* CrAlIr6 (P4/mmm): ML-r2SCAN single-crystal elastic constant C11 526 GPa
* PoBiSe2N11 (C2): ML-r2SCAN+rVV10 single-crystal elastic constant C11 57 GPa
* Mn3Cu6Ge7Te7Se9 (Pc): ML-r2SCAN+rVV10 single-crystal elastic constant C11 83 GPa
* Th4Mn9Fe3Sb32 (R32): ML-r2SCAN single-crystal elastic constant C11 115 GPa
* Al4AuGaC2 (Pmmn): ML-r2SCAN single-crystal elastic constant C11 286 GPa
* SrTa3AgSn4 (P1): ML-r2SCAN single-crystal elastic constant C11 141 GPa
* Sc2V2O7 (Fd-3m): ML-r2SCAN single-crystal elastic constant C11 388 GPa
* ThZrAsP (P-6m2): ML-r2SCAN single-crystal elastic constant C11 172 GPa
* ZrCo2Ge2 (I4/mmm): ML-r2SCAN single-crystal elastic constant C11 256 GPa
* Mg5PdCu4 (P4/mmm): ML-r2SCAN single-crystal elastic constant C11 104 GPa
* Ba3Au2As4 (C2/c): ML-r2SCAN+rVV10 single-crystal elastic constant C11 83 GPa
* Co3V2O8 (Cmc21): ML-r2SCAN+U single-crystal elastic constant C11 212 GPa
* TiRhCoZn (Pmmm): ML-r2SCAN single-crystal elastic constant C11 255 GPa
* BaZrRhGa2 (F-43m): ML-r2SCAN single-crystal elastic constant C11 99 GPa
* SrLuIn6 (P4/mmm): ML-r2SCAN single-crystal elastic constant C11 79 GPa
* Y8GeSe7 (Fm-3m): ML-r2SCAN+rVV10 single-crystal elastic constant C11 174 GPa